Estimated by a model fitted to DFT

Gd₃BiO₃(100)/CuSbS₂(001) stack / ML-estimated r2SCAN+rVV10 / work of separation: 1 J/m²
Ir₂P(111)/Ag₃AsS₄(010) stack / ML-estimated r2SCAN+rVV10 (remark: this method failed a lab check: work of separation) / work of separation: 1.6 J/m²